Estimates, from a fitted model

For each compound: ML-estimated static permittivity; ML-estimated melting temperature T_m [K]
BeAlSiSe4(SeH) = 7.4 966
LiCr3I10 = 7.4 740
K2CoZrO4 = 11.9 1630
Li2MgI4 = 10.0 712
Mn2W3O8 = 13.3 1706
Mg0.8Zn0.2V2O6 = 10.2 1225
SrClI [No. 62] = 9.1 975
MnMoO3.97N0.03 = 9.3 1418
GaAg3B2O6 = 9.9 1191
NbZrAlO6 [No. 136] = 28.3 2069
Be0.5Mg0.5O = 8.7 2367
Cd4.7AlSn0.3O7 = 14.0 1601
Sc2CoMoO7 = 19.0 1715
NaC2O2N2H4Cl [No. 14] = 4.42 479
BeSiSb2 = 12.3 1202
Na3TeNO3 = 7.5 940